Estimates, from a fitted model

Columns: ML-estimated thermal conductivity κ [W/m·K]; ML-estimated average volume per atom [Å³ per atom]
As0.4P0.6O2 (P42/mnm) = 3.10 13.12
SrH4SO6 (No. 15) = 1.09 10.73
YbSP = 2.82 19.21
Cu12Sb4Se13 = 0.65 21.0
NiPtS3 = 7.7 16.41
SrAg2SnSe4 = 0.494 26.5
AgAs2 (P21/c) = 2.52 21.0
Mg3CdSe4 = 3.69 26.5
Rb2Cd5Ga3As7 = 1.27 25.9
K7MnI3Br6 = 0.79 37.1
Gd2.91Pb0.09Fe5O12 = 4.15 12.12
RbLaCr2O8 = 2.21 15.65
Na0.8Rb0.2F = 4.16 14.62
Ba2Na3I7 = 0.58 40.3
Mg3P = 19.8 20.7
Dy2Al = 4.88 25.8